Estimates from a network trained on simulations:

[ML-r2SCAN] PdCu3 on O-terminated diamond(111): interfacial energy = -1.33 J m⁻²
[ML-r2SCAN] β-Ga2O3(001) with a La3Sn7 overlayer: interfacial energy = -1.12 J m⁻²
[ML-r2SCAN] 4H-SiC(0001) with an IrGa overlayer: interfacial energy = 1.02 J m⁻²
[ML-r2SCAN] silicon(111) with a Ni2In3 overlayer, with interfacial Ga: interfacial energy = 0.61 J m⁻²
[ML-r2SCAN] Ga2AsSb(110) with a Nb3Au overlayer: interfacial energy = 0.61 J m⁻²
[ML-r2SCAN] gallium phosphide (110) with a Hf2Ga3 overlayer: interfacial energy = 0.78 J m⁻²
[ML-r2SCAN] zinc oxide (0001) with a V3Pd overlayer: interfacial energy = -1.06 J m⁻²
[ML-r2SCAN] Ga2AsP(001) with a Ta2AlC overlayer: interfacial energy = 0.64 J m⁻²
[ML-r2SCAN] beryllium telluride (110) with a dititanium nitride overlayer: interfacial energy = 1.14 J m⁻²
[ML-r2SCAN] boron phosphide (110) with an AuIn2 overlayer: interfacial energy = 1.79 J m⁻²
[ML-r2SCAN] α-Ga2O3(11-20) with a ZrVSi overlayer: interfacial energy = -3.23 J m⁻²
[ML-r2SCAN] N-terminated diamond(100) with a ScPt overlayer: interfacial energy = 1.49 J m⁻²